cubic TbTe (100)/orthorhombic Cu₃Al (001) interface by ML-r2SCAN+rVV10 (remark: this method failed a lab check) => work of interfacial separation 1.54 J m⁻²
cubic Ir (111)/tetragonal Cu₂CdGeSe₄ (001) interface by ML-r2SCAN+rVV10 (remark: this method failed a lab check) => work of interfacial separation 1.60 J m⁻²
R-3c Zr3O(11-23) on R-3c Al2O3(11-23), fit 2 by ML-r2SCAN+rVV10 (remark: this method failed a lab check) => work of interfacial separation 2.51 J m⁻²
cubic LaBi (100)/trigonal SiO₂ (01-11) interface, coincidence cell 3 by ML-r2SCAN+rVV10 (remark: this method failed a lab check) => work of interfacial separation 1.32 J m⁻²